Estimates, from a fitted model

compound | ML-estimated highest optical phonon frequency [cm⁻¹]
PrCdAl | 245
Eu3Co5O12 | 703
Ba2BIN2 | 1728
MnPd2.7Pt0.3 | 231
Rb9Be6Os8O24F5 | 971
La2Li0.63Cu0.37O4 | 653
F | 1108
CsF6InRb2 | 486
KCs2ScF6 | 493
Sr2Ge5Bi2O15 | 880
Na6GdB3O9 | 1277
RbAsO3 | 914
LiTa(SiO3)3 | 1171
Cs6HoFe2SBr11 | 245
IrF4 [No. 43] | 677
CuBa2O3 [No. 62] | 511
Mn3Sn0.12Si1.88Te6 | 456
TiCoPb | 245
CuMnO6Sm2 | 634
PtS0.65Se1.35 | 314
RbBrCl6 | 412
KCdCO3Cl | 1421
DySbO4 | 771
PrSbO4 [P21/c] | 741